Approximate values: calculated results with some random noise added.

The approximate r²SCAN+rVV10 with HSE06 band edges result for the conduction offset (film less substrate) of a M-LiTa<sub>3</sub>O<sub>8</sub>(110)/cubic BaZrO<sub>3</sub>(110) junction is about -0.12 eV.
With exchange and correlation described by approximate HSE06, the binding energy (positive if they attract) (between neutral defects) for Cl at the O position adjacent to Ti at the Ga position (Cl<sub>O</sub>–Ti<sub>Ga</sub>) in monoclinic gallium oxide is -0.11 eV.
In the approximate r2SCAN description of the Os impurity in Ru at T = 400 K, the segregation energy at the deepest site is -0.42 eV.
Within the approximate r2SCAN approximation, the binding energy (positive if they attract) (Ge_Si(0) + N_O(-1) → Ge_Si–N_O(-1)) for Ge at the Si position adjacent to N at the O position (Ge<sub>Si</sub>–N<sub>O</sub>) in α-quartz silica takes the value about 0.3 eV.
[approximate r2SCAN] The upper bound on the migration barrier (in all three dimensions) for migration of the W interstitial in hexagonal lanthanum oxide (q = +6) is about 2.99 eV.
Based on approximate r²SCAN+rVV10, the work of separation for rhombohedral InSe(0001) deposited on orthorhombic PbO(100) is estimated at 1.5 J/m².
The approximate HSE06 functional places the migration barrier (within the (0 0 1) plane) for migration of the K interstitial in bulk 2H-tungsten disulfide (q = +1) (remark: r2SCAN's barrier changed by -0.36 eV from the smaller supercell to the larger, so it may not be converged in the cell's size) at 1.74 eV.
Going by approximate HSE06, the binding energy (positive if they attract) (between neutral defects) for In at the Hf position adjacent to interstitial Li (In<sub>Hf</sub>–Li<sub>i</sub>) in monoclinic hafnium oxide should be about 5.50 eV.
